Estimated by a model fitted to DFT

[ML-r2SCAN+rVV10] film of ScSi(111) on body-centered cubic W(100): W_sep = 4.1 J m-2
[ML-r2SCAN+rVV10] film of RuS2(100) on InGaO3(0001): W_sep = 1.3 J m-2
[ML-r2SCAN+rVV10] film of InGaO3(11-20) on CsBr(100): W_sep = 0.5 J m-2
[ML-r2SCAN+rVV10] Pm-3n Nb3Ge(111) on P-3m1 SnS2(0001) (remark: this method failed a lab check: work of separation): W_sep = 3.5 J m-2
[ML-r2SCAN+rVV10] C2/c Cu6Sn5(100) on Pnma TiSi(001): W_sep = 2.1 J m-2
[ML-r2SCAN+rVV10] I41/amd ThCl4(101) on P212121 BaSiO3(001): W_sep = 0.5 J m-2
[ML-r2SCAN+rVV10] film of ZrGe(001) on Ag(100): W_sep = 1.9 J m-2
[ML-r2SCAN+rVV10] film of YB4(100) on InBi(001): W_sep = 1.4 J m-2